Within ML-r²SCAN, the Cd₃Ti–a-ZrO₂ interface, interfacial oxygen 7 nm⁻² (remark: a learned potential made the glass; this method failed a lab check) is found to have a metal gate effective work function of 4.18 eV.

Within ML-r²SCAN, the crystalline AlCr–a-ZrO₂ interface, interfacial oxygen 7 nm⁻² (remark: a learned potential made the glass; this method failed a lab check) is found to have a metal gate effective work function of 3.75 eV.

Within ML-r²SCAN, Nb3Y on amorphous ZrO2 (remark: a learned potential made the glass; this method failed a lab check) is found to have a metal gate effective work function of 3.62 eV.

largely disordered HfNi on amorphous ZrO2 with 4.5 O/nm² between them was studied in ML-r²SCAN (remark: a learned potential made the glass; this method failed a lab check), where its metal gate effective work function equals 3.59 eV.

Ti3Ni on amorphous ZrO2 was studied in ML-r²SCAN (remark: a learned potential made the glass; this method failed a lab check), where its metal gate effective work function equals 3.75 eV.

Within ML-r²SCAN, the Rh₃Mo–a-Al₂O₃ interface (remark: a learned potential made the glass; this method failed a lab check) is found to have a metal gate effective work function of 4.63 eV.

Within ML-r²SCAN, the Y₃Nb–a-HfO₂ interface, interfacial oxygen 7 nm⁻² (remark: a learned potential made the glass; this method failed a lab check) is found to have a metal gate effective work function of 3.28 eV.

Within ML-r²SCAN, the crystalline TiVC₂–a-Al₂O₃ interface (remark: a learned potential made the glass; this method failed a lab check) is found to have a metal gate effective work function of 4.24 eV.

the largely disordered AlIr–a-Al₂O₃ interface was studied in ML-r²SCAN (remark: a learned potential made the glass; this method failed a lab check), where its metal gate effective work function equals 4.32 eV.

the YZr–a-ZrO₂ interface was studied in ML-r²SCAN (remark: a learned potential made the glass; this method failed a lab check), where its metal gate effective work function equals 3.60 eV.

Within ML-r²SCAN, the CuSi–a-HfO₂ interface (remark: a learned potential made the glass; this method failed a lab check) is found to have a metal gate effective work function of 3.93 eV.

the Zr₃Ni–a-HfO₂ interface, interfacial oxygen 7 nm⁻² was studied in ML-r²SCAN (remark: a learned potential made the glass; this method failed a lab check), where its metal gate effective work function equals 3.51 eV.

the crystalline MoV–a-ZrO₂ interface was studied in ML-r²SCAN (remark: a learned potential made the glass; this method failed a lab check), where its metal gate effective work function equals 3.79 eV.

Within ML-r²SCAN, the crystalline PtHf–a-ZrO₂ interface, interfacial oxygen 2 nm⁻² (remark: a learned potential made the glass; this method failed a lab check) is found to have a metal gate effective work function of 3.66 eV.

Within ML-r²SCAN, the crystalline WZrC₂–a-HfO₂ interface (remark: a learned potential made the glass; this method failed a lab check) is found to have a metal gate effective work function of 4.00 eV.

the Ba₃Ca–a-Al₂O₃ interface was studied in ML-r²SCAN (remark: a learned potential made the glass; this method failed a lab check), where its metal gate effective work function equals 3.27 eV.

Within ML-r²SCAN, the Tl₃Ir–a-Al₂O₃ interface, interfacial oxygen 4.5 nm⁻² (remark: a learned potential made the glass; this method failed a lab check) is found to have a metal gate effective work function of 4.72 eV.

the Mo₃La–a-HfO₂ interface was studied in ML-r²SCAN (remark: a learned potential made the glass; this method failed a lab check), where its metal gate effective work function equals 3.35 eV.

Within ML-r²SCAN, largely disordered Y3Ta on amorphous ZrO2 (remark: a learned potential made the glass; this method failed a lab check) is found to have a metal gate effective work function of 3.50 eV.

Within ML-r²SCAN, the Sr₃Zn–a-SiO₂ interface (remark: a learned potential made the glass; this method failed a lab check) is found to have a metal gate effective work function of 2.88 eV.

Within ML-r²SCAN, crystalline Mo3WN4 on amorphous HfO2 with 4.5 O/nm² between them (remark: a learned potential made the glass; this method failed a lab check) is found to have a metal gate effective work function of 4.97 eV.

the crystalline Ti₃HfN₄–a-ZrO₂ interface was studied in ML-r²SCAN (remark: a learned potential made the glass; this method failed a lab check), where its metal gate effective work function equals 3.60 eV.

Within ML-r²SCAN, the crystalline Ru₃Zr–a-Al₂O₃ interface, interfacial oxygen 4.5 nm⁻² (remark: a learned potential made the glass; this method failed a lab check) is found to have a metal gate effective work function of 4.51 eV.

Y3Co on amorphous HfO2 was studied in ML-r²SCAN (remark: a learned potential made the glass; this method failed a lab check), where its metal gate effective work function equals 3.28 eV.

NbCu on amorphous HfO2 was studied in ML-r²SCAN (remark: a learned potential made the glass; this method failed a lab check), where its metal gate effective work function equals 3.88 eV.

crystalline PdZn on amorphous ZrO2 was studied in ML-r²SCAN (remark: a learned potential made the glass; this method failed a lab check), where its metal gate effective work function equals 4.31 eV.

Mo3Rh on amorphous SiO2 was studied in ML-r²SCAN (remark: a learned potential made the glass; this method failed a lab check), where its metal gate effective work function equals 4.20 eV.

Within ML-r²SCAN, the Ta₃Ru–a-SiO₂ interface (remark: a learned potential made the glass; this method failed a lab check) is found to have a metal gate effective work function of 4.05 eV.

Within ML-r²SCAN, the CoIn–a-SiO₂ interface (remark: a learned potential made the glass; this method failed a lab check) is found to have a metal gate effective work function of 4.09 eV.

Within ML-r²SCAN, the Ru₃La–a-HfO₂ interface (remark: a learned potential made the glass; this method failed a lab check) is found to have a metal gate effective work function of 3.49 eV.

the Nb₃Sb–a-HfO₂ interface was studied in ML-r²SCAN (remark: a learned potential made the glass; this method failed a lab check), where its metal gate effective work function equals 3.93 eV.

Within ML-r²SCAN, crystalline Pd3Ir on amorphous HfO2 (remark: a learned potential made the glass; this method failed a lab check) is found to have a metal gate effective work function of 5.08 eV.